| crystal | space group | case | method | remark | result |
|---|---|---|---|---|---|
| MoN on BP(001) | - | - | ML-r²SCAN | - | interface energy -2.31 J/m² |
| CrGe2RhTe2 | R3m, No. 160 | - | ML-r²SCAN | - | shear modulus 28.6 GPa |
| Pm(0001)/Li2CeN2(0001) | - | - | ML-r²SCAN+rVV10 with HSE06 band edges | this method failed a lab check; 4f levels left out | electron barrier 0.79 eV |
| NaSr5Li2NbO9 | P321 | - | ML-r²SCAN | - | bulk modulus 89 GPa |
| ScIn2F7 | Cm | (100) surface | ML-r²SCAN | - | surface energy 0.36 J/m2 |
| AgBiCa2S4 | Fmm2, No. 42 | Sr-for-Ag substitution (Sr_Ag) | ML-r²SCAN+rVV10 with HSE06 band edges | further charges may be stable | transition level above valence band (0/-1) 1.45 eV |
| Ir3NZn2 | Cmmm, No. 65 | - | ML-r²SCAN | - | formation energy -0.05 eV/atom |
| NdZn(100)/SrAgP(10-12), coincidence cell 2 | - | - | ML-r²SCAN+rVV10 with HSE06 band edges | this method failed a lab check; 4f levels left out | electron barrier 0.66 eV |
| Hf-terminated HfB2(0001) (aluminium diboride structure) with a V(110) overlayer | - | - | ML-r²SCAN+rVV10 | this method failed a lab check | work of separation 4.78 J/m² |
| non-crystalline ZrSiPOx (Zr:Si:P = 64:31:5) | - | - | ML-r²SCAN+rVV10 | a learned potential made the glass | formation energy -3.35 eV/atom |
| I in Ni at 400 K | - | - | ML-r²SCAN | - | free energy of segregation to grain boundaries -1.35 eV |
| non-crystalline TaHfAlOx (Ta:Hf:Al = 44:31:25) | - | - | ML-r²SCAN | a learned potential made the glass | static dielectric constant 15.6 |
| non-crystalline Ge–Te–Se (20 at.% Ge, 26 at.% Te and 54 at.% Se) | - | - | ML-r²SCAN | a learned potential made the glass | static dielectric constant 12.4 |
| O9Sr3Ta2Zn | P31m, No. 157 | - | ML-DD-r²SCANH with spin-orbit coupling | - | predicted band gap 5.93 eV |
| non-crystalline As–Sb–P–Se (15 at.% As, 23 at.% Sb, 7 at.% P and 55 at.% Se) | - | - | ML-r²SCAN+rVV10 | a learned potential made the glass | formation energy -0.09 eV/atom |
| non-crystalline SiSrGeOx (Si:Sr:Ge = 48:39:13) | - | - | ML-r²SCAN+rVV10 | a learned potential made the glass | Young's modulus 62 GPa |
| WGe2 on top of Ge(001) | - | - | ML-r²SCAN with HSE06 band edges | this method failed a lab check | electron barrier 0.63 eV |
| amorphous Sn81In19 oxide | - | - | ML-r²SCAN+rVV10 | a learned potential made the glass | Young's modulus 126 GPa |
| N17Sc13Si | P-1, No. 2 | - | ML-r²SCAN, quasi-harmonic to first order | - | mean linear thermal expansion at 300 K by r2SCAN 8.2 10⁻⁶/K |
| a-Fe–Co–Zr (64 at.% Fe, 22 at.% Co and 14 at.% Zr) | - | - | ML-r²SCAN | a learned potential made the glass; the modulus is about 15% above a fully relaxed glass's | Young's modulus 135 GPa |
| C2CoCu2Rh | F-43m, No. 216 | - | ML-r²SCAN, quasi-harmonic to first order | - | mean linear thermal expansion at 300 K by r2SCAN 8.3 10⁻⁶/K |
| Rb2CdO2 | Pbcn | Cd and Rb on each other's sites, charge: 0 | ML-r²SCAN | - | energy to exchange two nearby atoms 1.45 eV |
| amorphous Y4Se74S22 | - | - | ML-r²SCAN with HSE06's shift | a learned potential made the glass; this method failed a lab check | predicted Tauc gap 1.56 eV |
| Cd4Te5Zn | Cm, No. 8 | absolute temperature 300 K | ML-r²SCAN+rVV10 | - | isotopically pure lattice thermal conductivity 3.7 W/(m K) |
| Mo2N on AlN(0001) | - | - | ML-r²SCAN with HSE06 band edges | this method failed a lab check | electron barrier 2.99 eV |
| Li2TaNbO6 | P4mm | - | ML-r²SCAN | - | mean electron effective mass 0.57 m_e |
| BiCo3H | Pm-3m, No. 221 | (210) slab | an ML model of the study of adsorption in HSE06 (starting from r²SCAN's structures) | - | adsorption energy of H by HSE06 -0.50 eV |
| Ag3AlCaGa2Hf | P4/mmm, No. 123 | - | ML-r²SCAN | - | plasma frequency 4.65 eV |
| GeO8Ti3 | P-43m, No. 215 | Ti interstitial (Ti_i) | ML-r²SCAN with HSE06 band edges | further charges may be stable | transition level above valence band (0/-1) 3.76 eV |
| Lu2O3(110) covered by NbPd3(112) | - | - | ML-r²SCAN+rVV10 | this method failed a lab check | work of separation 1.77 J/m² |
| Fe2H6Ir | R-3m, No. 166 | - | ML-r²SCAN | - | phonon-limited resistivity at 300 K 37.6 μΩ cm |
| Ga2MgSi6 | P6/mmm, No. 191 | - | ML-r²SCAN | - | shear modulus 31.6 GPa |